Estimates, from a fitted model

props['Sc2Ti2O7']['ML-estimated Poisson's ratio σ'] = '0.30'